Estimates for ideal, clean interfaces

surrogate r²SCAN+rVV10 predicts that P6/mmm LaCu2(10-11) on P63/mmc LiO(0001) (remark: this method failed a lab check: work of separation) has a work of separation of 5.26 J/m².

surrogate r²SCAN+rVV10 predicts that a cubic TbHg(111)/tetragonal Hf3Te2(001) junction has a work of separation of 1.22 J/m².